A fitted model's guesses (not first-principles results):

Compound	Space group	Case	Method	Remark	Result
intermetallic ZrTi2Ga5	#127	(211) surface plane	ML-r2SCAN+rVV10	-	workfunction 4.26 eV
amorphous Si23.7Ti9.7O66.7	-	-	ML-DFT-r2SCAN	a learned potential made the glass	ΔE_form -2.94 eV atom⁻¹